ML-r2SCAN+rVV10 predicts that amorphous Ge55Zr27Ta10Bi8 oxide (remark: a learned potential made the glass) has an elastic modulus of 72 GPa.
ML-r2SCAN+rVV10 predicts that the 1L-MoS₂/As(0001) interface has a work of adhesion W_adh for rigid separation of 0.28 J/m².
ML-r2SCAN+rVV10 gives a cubic Ba₂MgWO₆(111)/rhombohedral MoS₂(0001) junction (remark: this method failed a lab check) a work of separation W_sep of 0.48 J/m².
ML-DFT-r2SCAN predicts that ScRhZn₂ in P6̄m2, #187 has a Drude plasma frequency of 4.92 eV.
an ML model of a dielectric-dependent hybrid with spin–orbit coupling gives the interface of PbZr₀.₂₅Ti₀.₇₅O₃ with Ba₀.₅Ca₀.₅Hf₀.₇₅Ti₀.₂₅O₃, coherently strained to (001)-oriented KTaO₃ (remark: this method failed a lab check) a valence band offset E_v(first layer) − E_v(second layer) of 1.30 eV.
ML-DFT-r2SCAN predicts that PbSn₄O₁₀ in P4₂/mnm, #136 has an effective mass of electrons of 0.208 m_0.
ML-DFT-r2SCAN predicts that K2NaTiOF5 in I4mm has an E_form of -3.32 eV/atom.
ML-r2SCAN+rVV10 with HSE06 band edges predicts that RuAl(110) on a Ta₂O₅(100) (B-type pentoxide structure) substrate has a barrier height Φ_Bn of 1.03 eV.
ML-r2SCAN+rVV10 predicts that AuSnPSe3 in P-1 has an effective mass of electrons of 0.45 m_0.
ML-DFT-r2SCAN predicts that a film of crystalline Mo₃NbN₄ on HfO₂, interfacial oxygen 4.5 nm⁻² (remark: a learned potential made the glass) has a work of adhesion W_ad for rigid separation of 4.00 J/m².
ML-r2SCAN+rVV10 gives the 1L-GaS/VN(100) interface a work of adhesion W_adh for rigid separation of 0.49 J/m².
ML-r2SCAN+rVV10 gives Al₀.₆Si₀.₂₄Ca₀.₁₆O₀.₉₇₃N₀.₃₇₈ glass (remark: a learned potential made the glass) a formation energy relative to the pure elements of -2.63 eV/atom.
ML-DFT-r2SCAN predicts that LiScBe₂H₈ in P3̄m1, #164 has an effective mass of a hole (m*_h) of 0.88 m_0.
ML-DD-RSH-CAM gives P on Te's site in AgCuAl2Te4 in I-4 (remark: further charges may be stable) an acceptor level (0/-) above E_v of 0.38 eV.
ML-DFT-HSE06 gives RhFeZr4S8 in F-43m an estimated band-gap energy of 0.05 eV.
ML-DFT-r2SCAN predicts that a film of largely disordered AlHf on ZrO₂ (remark: a learned potential made the glass; this method failed a lab check) has a metal gate effective work function of 3.66 eV.